Learned estimates of DFT results for known or invented materials (not calculations).

Task: estimate the ML-r2SCAN result for LuZn2BiAs2O2 [R-3m].
Answer: electron mass (in the ab plane) 0.28 m_e

Task: estimate the ML-r2SCAN+rVV10 result for Mg2SnSiP4 [I-4].
Answer: electron mass (in the ab plane) 0.5 m_e

Q: What does ML-r2SCAN+rVV10 give for InAgF₆ [No. 148]?
A: The electron mass (in the ab plane) is 15 m_e.

Task: estimate the ML-r2SCAN+rVV10 result for dilithium diselenide [No. 189].
Answer: electron mass (in the ab plane) 1.4 m_e